Machine-learning estimates, not calculations

Crystal; Theory; Remark; Result
hexagonal CaAgAs(101̄0)/cubic BaF₂(111) interface; ML-predicted r2SCAN+rVV10; -; work per unit area to separate the interface into two free surfaces 0.83 J/m²
hexagonal V₂AlC(101̄0)/hexagonal KSnAs(101̄0) interface; ML-predicted r2SCAN+rVV10; this method failed a lab check: work of separation; work per unit area to separate the interface into two free surfaces 1.33 J/m²
fcc Ag(111)/cubic Cu₃Au(110) interface; ML-predicted r2SCAN+rVV10; -; work per unit area to separate the interface into two free surfaces 2.36 J/m²
hexagonal TaS₂(0001)/fcc Pt(111) interface; ML-predicted r2SCAN+rVV10; -; work per unit area to separate the interface into two free surfaces 1.64 J/m²
C2/m Ni3Sn4(100) on Fm-3m NdSe(100); ML-predicted r2SCAN+rVV10; -; work per unit area to separate the interface into two free surfaces 1.95 J/m²
I41/amd Mo2N(001) on Fm-3m CrN(100); ML-predicted r2SCAN+rVV10; this method failed a lab check: work of separation; work per unit area to separate the interface into two free surfaces 4.18 J/m²
rhombohedral CuGaO₂(011̄2)/cubic SrS(100) interface; ML-predicted r2SCAN+rVV10; -; work per unit area to separate the interface into two free surfaces 0.67 J/m²
tetragonal CrO₂(101)/SiC(110) [F4̄3m] interface; ML-predicted r2SCAN+rVV10; this method failed a lab check: work of separation; work per unit area to separate the interface into two free surfaces 3.87 J/m²
Ti(0001) on top of Ta-ended Ta₂AlC(0001); ML-predicted r2SCAN+rVV10; this method has passed no lab check, and failed one on pairs that react; reversible work per unit area to separate the interface into two free surfaces 5.05 J/m²
A15 Cr₃Si(100)/tetragonal SnO₂(100) interface; ML-predicted r2SCAN+rVV10; this method failed a lab check: work of separation; work per unit area to separate the interface into two free surfaces 2.85 J/m²
hexagonal Cr₂AlC(0001)/hexagonal Dy(101̄0) interface; ML-predicted r2SCAN+rVV10; -; work per unit area to separate the interface into two free surfaces 3.38 J/m²
body-centered tetragonal In(101)/cubic MgAl₂O₄(111) interface; ML-predicted r2SCAN+rVV10; this method failed a lab check: work of separation; work per unit area to separate the interface into two free surfaces 1.91 J/m²
C15 ScNi₂(110)/tetragonal WSi₂(001) interface; ML-predicted r2SCAN+rVV10; -; work per unit area to separate the interface into two free surfaces 4.47 J/m²
β-Mo₂N(100)/β-YSF(101̄0) interface; ML-predicted r2SCAN+rVV10; this method failed a lab check: work of separation; work per unit area to separate the interface into two free surfaces 0.94 J/m²
hexagonal Nb₂GaC(0001)/cubic CdS(111)A interface; ML-predicted r2SCAN+rVV10; this method failed a lab check: work of separation; work per unit area to separate the interface into two free surfaces 3 J/m²
rock-salt KF(100)/zinc-blende AlSb(100) interface; ML-predicted r2SCAN+rVV10; -; work per unit area to separate the interface into two free surfaces 0.51 J/m²
trigonal Co₂AlSi₂(112̄0)/hexagonal TiSe(101̄0) interface; ML-predicted r2SCAN+rVV10; -; work per unit area to separate the interface into two free surfaces 1.67 J/m²
fcc Pt(110)/orthorhombic SiSe₂(100) interface; ML-predicted r2SCAN+rVV10; this method failed a lab check: work of separation; work per unit area to separate the interface into two free surfaces 1.43 J/m²
Pm-3m Ba3SnO(111) on P-3m1 PtSe2(0001); ML-predicted r2SCAN+rVV10; -; work per unit area to separate the interface into two free surfaces 1.43 J/m²
Pnnm CuSe2(101) on P42/mnm IrO2(110); ML-predicted r2SCAN+rVV10; -; work per unit area to separate the interface into two free surfaces 1.63 J/m²
orthorhombic PtGe₂(110)/hexagonal LaGa₂(101̄1) interface; ML-predicted r2SCAN+rVV10; -; work per unit area to separate the interface into two free surfaces 1.76 J/m²
tetragonal TiAl₃(001)/L12 NbIr₃(110) interface; ML-predicted r2SCAN+rVV10; -; work per unit area to separate the interface into two free surfaces 5.36 J/m²
α-CdP₂(100)/trigonal Pr₂O₃(011̄1) interface; ML-predicted r2SCAN+rVV10; -; work per unit area to separate the interface into two free surfaces 0.75 J/m²
orthorhombic Ti₉Se₂(100)/cubic Mo₃Si(110) interface; ML-predicted r2SCAN+rVV10; -; work per unit area to separate the interface into two free surfaces 4.8 J/m²